Estimated by a model fitted to DFT

With ML-predicted r2SCAN+rVV10, we obtain for R3m GeTe(11-20) on Pnnm FeSe2(101) an ideal work of separation (W_sep) of 0.5 J m-2.